crystal, space group, theory, result
Ag3Pd2Pt4, P4/nnc, ML-DFT-r2SCAN, largest principal plasma frequency 6.08 eV
Ag2GaAl2, R-3m, ML-DFT-r2SCAN, lowest plasma frequency ω_p 6.28 eV